Surrogate-model predictions

Task: estimate the ML-r2SCAN+rVV10 result for hexagonal TaSi2 (0001)/cubic CuAu3 (111).
Answer: work of separation 3 J m-2

Task: estimate the ML-r2SCAN+rVV10 result for P4/mmm SrNb4O6(001) on Pm-3m RuAl(100).
Answer: work of separation 3.5 J m-2

Q: What does ML-r2SCAN+rVV10 give for P6/mmm SrPd5(10-10) on P4/mmm TaRu(110)?
A: The work of separation is 4.6 J m-2.

Task: estimate the ML-r2SCAN+rVV10 result for In (101)/LaB6 (111) (remark: this method has passed no lab check, and failed one on pairs that react).
Answer: work of separation 0.9 J m-2